Machine-learning estimates, not calculations

anatase TiO2 (#141), Be at the Ti position neighboring Si at the O position; surrogate HSE06; complex binding energy ((Be(Ti)–Si(O))^{2-} formed from Be(Ti)^{2-} + Si(O)^{0}, positive = bound): 1.06 eV
zircon-type ZrSiO4, vanadium diffusing interstitially, triply positive; surrogate HSE06; migration barrier: 0.73 eV
monoclinic HfO2 (#14), Be at the Hf position neighboring Y at the Hf position; ML-HSE06 (remark: shallow levels aren't counted); double donor level (2+/+) above E_v: 0.18 eV
HfZrO4 (Pc), N on O's site next to Y on Zr's site, an ordered alloy; surrogate HSE06; complex binding energy ((N(O)–Y(Zr))^{+} formed from N(O)^{2+} + Y(Zr)^{-}, positive = bound): 0.43 eV
zincite (ZnO), Cr interstitial defect neighboring the Zn self-interstitial; estimated HSE06; complex binding energy ((Cr(i)–Zn(i))^{4+} formed from Cr(i)^{2+} + Zn(i)^{2+}, positive = bound): -1.35 eV
diamond-cubic Ge (Fd-3m), P on Ge's site next to interstitial Cu; surrogate HSE06; complex binding energy (neutral pair from neutral constituents, positive = bound): 0.12 eV
4H-SiC (P63mc), F on Si's site next to Pt on C's site; estimated HSE06; complex binding energy ((F(Si)–Pt(C))^{-} formed from F(Si)^{-} + Pt(C)^{0}, positive = bound): 3.95 eV
β-Ga2O3 (C2/m), N on O's site next to O on Ga's site; estimated HSE06 (remark: shallow levels aren't counted); triple donor level (3+/2+) above E_v: 1.32 eV
alpha-Al2O3, H interstitial defect neighboring a Na interstitial defect; ML-estimated HSE06 (remark: shallow levels aren't counted); transition level (0/2-) above E_v: 8.07 eV
β-Si3N4 (#176), Sn at the Si position neighboring Zr at the Si position; ML-predicted HSE06 (remark: shallow levels aren't counted); donor level (+/0) below E_c: 5.78 eV
3C-GaP, Cl at the P position neighboring Ge at the Ga position; ML-estimated HSE06; complex binding energy ((Cl(P)–Ge(Ga))^{3+} formed from Cl(P)^{2+} + Ge(Ga)^{+}, positive = bound): -1.04 eV
CuAu-type In0.5Ga0.5As, Be at the In position neighboring Si at the In position, an ordered alloy; ML-predicted HSE06; complex binding energy (n-type limit, E_F = E_c, positive = bound): 0.17 eV
C-type Sc2O3, Mo at the Sc position neighboring a F interstitial defect; ML-HSE06 (remark: shallow levels aren't counted); donor level (+/0) below E_c: 2.76 eV
zincblende GaSb, diffusion of Ga-site Ti via Ga vacancies, net charge -4; ML-estimated r²SCAN; migration barrier: 1.94 eV
zincblende GaAs (#216), Si at the Ga position neighboring a Na interstitial defect; estimated HSE06 (remark: shallow levels aren't counted); transition level (2+/0) above E_v: 1.21 eV
diamond cubic Si (#227), Bi on a lattice site neighboring Pd on a lattice site; surrogate HSE06; complex binding energy (n-type limit, E_F = E_c, positive = bound): 0.79 eV
alpha-quartz GeO2 (P3121), Zn on Ge's site next to interstitial H; estimated HSE06; complex binding energy ((Zn(Ge)–H(i))^{+} formed from Zn(Ge)^{0} + H(i)^{+}, positive = bound): 1.02 eV
zinc-blende InP (F-43m), B on In's site next to a vacancy of P; surrogate HSE06; complex binding energy (n-type limit, E_F = E_c, positive = bound): -0.11 eV
wurtzite GaN (P63mc), Be on Ga's site next to Si on N's site; estimated HSE06; complex binding energy (neutral pair from neutral constituents, positive = bound): 2.11 eV
monoclinic ZrO2 (P21/c), Ta on Zr's site next to Te on O's site; ML-estimated HSE06 (remark: shallow levels aren't counted); transition level (5+/3+) above E_v: 1 eV
A-La2O3, Zn at the La position neighboring a Cr interstitial defect; ML-predicted HSE06; complex binding energy ((Zn(La)–Cr(i))^{3+} formed from Zn(La)^{-} + Cr(i)^{4+}, positive = bound): 2.01 eV
In2O3 (Ia-3), C migration by the vacancy mechanism, bixbyite, on O's site, paired with a vacancy of O, charge -2; ML-estimated r²SCAN; migration barrier: 2.62 eV
rutile SnO2 (#136), Nb at the Sn position neighboring a Cu interstitial defect; ML-estimated HSE06 (remark: shallow levels aren't counted); triple donor level (3+/2+) above E_v: 1.11 eV
zincblende ZnS (#216), Cd at the Zn position neighboring Zr at the Zn position; surrogate HSE06; complex binding energy ((Cd(Zn)–Zr(Zn))^{0} formed from Cd(Zn)^{0} + Zr(Zn)^{0}, positive = bound): 0.18 eV
alpha-quartz SiO2, F interstitial defect neighboring a Li interstitial defect; ML-HSE06; complex binding energy ((F(i)–Li(i))^{2-} formed from F(i)^{-} + Li(i)^{-}, positive = bound): -0.19 eV
diamond (C), B on a lattice site neighboring Sc on a lattice site; estimated HSE06; complex binding energy ((B(C)–Sc(C))^{0} formed from B(C)^{-} + Sc(C)^{+}, positive = bound): 2.22 eV
α-CaF2, Ge at the Ca position neighboring S at the F position; ML-HSE06 (remark: shallow levels aren't counted); transition level (-/3-) below E_c: 1.14 eV
zincblende Si0.5Ge0.5, Mn at the Si position neighboring a Be interstitial defect, an ordered alloy; estimated HSE06 (remark: shallow levels aren't counted); transition level (+/-) above E_v: 0.67 eV